Estimated by a model fitted to DFT

formula, symmetry, system, method, migration barrier [eV]
corundum aluminum(III) oxide, -, "Co diffusing interstitially, +2 charge state", ML-estimated HSE, 3.1
tetragonal zirconium(IV) oxide, -, "Ni diffusing interstitially, +1 charge state", estimated r²SCAN, 1.77
zinc-blende boron monoarsenide, -, "Zr diffusing interstitially, +2 charge state", ML-predicted r²SCAN, 2.04
diamond-cubic carbon, -, "Fe diffusing interstitially, +2 charge state", surrogate HSE, 1.89
ZnS, F-43m, "Se migration by the vacancy mechanism, zinc-blende, on S's site, paired with a vacancy of S, charge +2", surrogate HSE, 1.83
zinc-blende ZnTe, -, "Si diffusing interstitially, +2 charge state", ML-predicted r²SCAN, 0.68
zinc-blende aluminium arsenide, -, "Zr diffusing interstitially, neutral", ML-predicted HSE, 1.92
anatase titanium(IV) oxide, -, "Co diffusing interstitially, +2 charge state", estimated r²SCAN, 0.83
SiO2, P3221, "Pd migration by the interstitial mechanism, α-quartz, charge +2", surrogate r²SCAN, 0.51
In2O3, Ia-3, "P migration by the interstitial mechanism, bixbyite, charge +3", ML-HSE, 1.72
zinc-blende ZnSe, -, "Pd diffusing interstitially, +1 charge state", ML-estimated HSE, 0.32
zinc-blende gallium monophosphide, -, "W diffusing interstitially, +6 charge state", estimated r²SCAN, 2.31
orthorhombic yttrium(III) fluoride, -, "B diffusing interstitially, -1 charge state", surrogate r²SCAN, 1.05
3C-carborundum, -, "migration of the Cl_{C}–v_{C} pair, +1 charge state", estimated r²SCAN, 4.31
diamond-cubic elemental silicon, -, "migration of the Re_{Si}–v_{Si} pair, neutral", ML-estimated r²SCAN, 1.82
Ge, Fd-3m, "Te migration by the vacancy mechanism, diamond-cubic, on Ge's site, paired with a vacancy of Ge, charge +2", ML-predicted r²SCAN, 1.25